{"formula": "AgNi₂Y₃", "sg": "P4/mmm, tetragonal", "xc": "ML-DFT (r2SCAN)", "mean sound speed [km/s]": 2.5}
{"formula": "CaI₂", "sg": "P6̄2m, hexagonal", "xc": "ML-r²SCAN and r²SCAN+rVV10", "ionic permittivity": 3.3}